Surrogate-model predictions

α-GaN, defect pair of a vacancy on the Ga sublattice and In substituting for Ga (VGa–InGa) by ML-HSE06 hybrid DFT (remark: shallow levels aren't counted) -> (-1/-2) defect level above the top of the valence band 1.85 eV